## PdCoO2 contact on 4H-SiC(0001)
ML-r2SCAN with HSE06 band edges results
remark: this method failed a lab check
Schottky barrier height for electrons: 1.70 eV

## Ti3AlC2 contact on 4H-SiC(000-1)
ML-r2SCAN with HSE06 band edges results
remark: this method failed a lab check
Schottky barrier height for electrons: 0.49 eV

## Yb3Si5 contact on ZnO(0001)
ML-r2SCAN with HSE06 band edges results
remark: this method failed a lab check
Schottky barrier height for electrons: -0.58 eV

## Sc contact on 4H-SiC(000-1)
ML-r2SCAN with HSE06 band edges results
remark: this method failed a lab check
Schottky barrier height for electrons: 1.08 eV